{"compound": "strontium copper oxide (SrCu3O4)", "space_group": "Cmmm, no. 65", "method": "ML-r²SCAN", "cell volume per atom [Å3/atom]": 13.1}